Neural-network predictions for known or invented materials (not first-principles results)

crystal; functional; remark; work of separation [J/m^2]
Co(0001)/ScB2(10−11) stack; ML-r2SCAN+rVV10; this method failed a lab check; 3.67
Fe(110)/LaScO3(001) stack; ML-r2SCAN+rVV10; this method failed a lab check; 1.84